Estimates for ideal, clean interfaces

compound & theory & remark & result \\
\hline
Ti8C5 (01-15) grown on YCuO2 (10-10) & surrogate r²SCAN+rVV10 & this method failed a lab check: work of separation & work of separation per unit area 1.79 J/m^2 \\
I-42m V3S(101) on R-3m Bi(0001) & surrogate r²SCAN+rVV10 & - & work of separation per unit area 1.57 J/m^2 \\
YPt3 (100) grown on PtAl (110) & surrogate r²SCAN+rVV10 & - & work of separation per unit area 3.92 J/m^2 \\
YB6 (111) grown on HfTe2 (0001) & surrogate r²SCAN+rVV10 & - & work of separation per unit area 0.49 J/m^2 \\
Al(001) on LiTaO3(10−10) (lithium niobate structure) & surrogate r²SCAN+rVV10 & this method failed a lab check: a work of adhesion's change between two substrates & interface separation energy 1.09 J/m^2 \\
PdGe (011) grown on TaVO5 (100) & surrogate r²SCAN+rVV10 & this method failed a lab check: work of separation & work of separation per unit area 0.58 J/m^2 \\
Pm-3m LaZn(110) on I41/amd Sn(100) & surrogate r²SCAN+rVV10 & - & work of separation per unit area 1.84 J/m^2 \\
PrMg (100) grown on In (101) & surrogate r²SCAN+rVV10 & - & work of separation per unit area 1.96 J/m^2 \\
Pm-3m HfRu(100) on P4mm BaTiO3(110) & surrogate r²SCAN+rVV10 & this method failed a lab check: work of separation & work of separation per unit area 2.53 J/m^2 \\
SrTl (110) grown on BaZrO3 (110) & surrogate r²SCAN+rVV10 & this method failed a lab check: work of separation & work of separation per unit area 1.43 J/m^2 \\
RbLuSe2 (0001) grown on Sr3SiO (100) & surrogate r²SCAN+rVV10 & - & work of separation per unit area 0.73 J/m^2 \\
Fm-3m Pd(100) on P63/m Si3N4(10-10) & surrogate r²SCAN+rVV10 & this method failed a lab check: work of separation & work of separation per unit area 2.75 J/m^2 \\
AlAs (110) grown on Bi2Se3 (0001) & surrogate r²SCAN+rVV10 & - & work of separation per unit area 0.2 J/m^2 \\
Ca2Sn (100) grown on Sr4As2O (001) & surrogate r²SCAN+rVV10 & - & work of separation per unit area 1.27 J/m^2 \\
Fm-3m RbF(100) on P4/nmm LaCuOS(102) & surrogate r²SCAN+rVV10 & - & work of separation per unit area 0.59 J/m^2 \\
Ta2GaC (0001) grown on tetragonal YSi2 (001) & surrogate r²SCAN+rVV10 & - & work of separation per unit area 4.27 J/m^2 \\
Mo(110) on Li2O(111) (antifluorite structure) & surrogate r²SCAN+rVV10 & this method failed a lab check: a work of adhesion's change between two substrates & interface separation energy 0.81 J/m^2 \\
TiRu (110) grown on PdCoO2 (01-12) & surrogate r²SCAN+rVV10 & - & work of separation per unit area 3.7 J/m^2 \\
Tl (0001)/ZrO2 (100) (polar orthorhombic hafnia type) stack & surrogate r²SCAN+rVV10 & this method failed a lab check: a work of adhesion's change between two substrates & interface separation energy 0.5 J/m^2 \\
Fe (111) grown on Ni3Ge (100) & surrogate r²SCAN+rVV10 & - & work of separation per unit area 4.26 J/m^2 \\
Ta5N6 (0001) grown on VP (10-10) & surrogate r²SCAN+rVV10 & - & work of separation per unit area 2.36 J/m^2 \\
V2GaC (10-10) grown on Th3P4 (110) & surrogate r²SCAN+rVV10 & this method failed a lab check: work of separation & work of separation per unit area 1.49 J/m^2 \\
Zr5Si3 (10-10) grown on SrHfO3 (001) & surrogate r²SCAN+rVV10 & this method failed a lab check: work of separation & work of separation per unit area 2.32 J/m^2 \\
LaCd (110) grown on SrSnO3 (010) & surrogate r²SCAN+rVV10 & this method failed a lab check: work of separation & work of separation per unit area 2.94 J/m^2 \\
P4/nmm ZrS(001) on Cmcm InPO4(011) & surrogate r²SCAN+rVV10 & this method failed a lab check: work of separation & work of separation per unit area 1.64 J/m^2 \\
TmAu (110) grown on trigonal GeO2 (10-11) & surrogate r²SCAN+rVV10 & this method failed a lab check: work of separation & work of separation per unit area 3.02 J/m^2 \\
P63/mmc Zr(0001) on R-3m BaSiF6(11-20) & surrogate r²SCAN+rVV10 & this method failed a lab check: work of separation & work of separation per unit area 0.81 J/m^2 \\
Fd-3m Ge(110) on P-4m2 InGaP2(112) [zincblende (110)] & surrogate r²SCAN+rVV10 & - & work of separation per unit area 2.12 J/m^2 \\
P42/mnm ZnF2(101) on R-3c Ba3W2O9(11-20) & surrogate r²SCAN+rVV10 & - & work of separation per unit area 0.87 J/m^2 \\
NiAl (110) grown on Ta5N6 (0001) & surrogate r²SCAN+rVV10 & - & work of separation per unit area 2.62 J/m^2 \\
Ru5Si3 (010) grown on Na (100) & surrogate r²SCAN+rVV10 & - & work of separation per unit area 1.64 J/m^2 \\
MnPd (110) grown on YPO4 (100) & surrogate r²SCAN+rVV10 & this method failed a lab check: work of separation & work of separation per unit area 0.79 J/m^2 \\